ML-r2SCAN predicts that Li₆K₅B₁₁O₂₂ (space group C2) has a highest transverse thin-film piezoelectric coefficient e_31,f of 0.277 C/m².

ML-r2SCAN predicts that Ga₆Zn₄O₁₃ (space group Amm2) has a highest transverse thin-film piezoelectric coefficient e_31,f of 0.150 C/m².

ML-r2SCAN and HSE06 gives NiLa₄OS₆ (space group P6₃mc) a highest transverse thin-film piezoelectric coefficient e_31,f of 0.53 C/m².

ML-r2SCAN predicts that Ca₃SrTe₂O₁₀ (space group P321) has a highest transverse thin-film piezoelectric coefficient e_31,f of 0.40 C/m².